Calculated results with some random noise added

Calculations on a complex of Sc in place of one Hf atom and Sn on the Hf site in monoclinic HfO2 in P21/c with approximate HSE06 yield a ε(+2/0) referenced to the valence band edge of 0.23 eV. With approximate HSE06, we obtain for the 1NN complex of Zn at a site normally held by Al with an empty Al lattice site in α-Al2O3 in R-3c (remark: Zn_Al–v_Al can rearrange into a lower defect) an energy of the -1/-2 transition above the valence band top of 1.63 eV.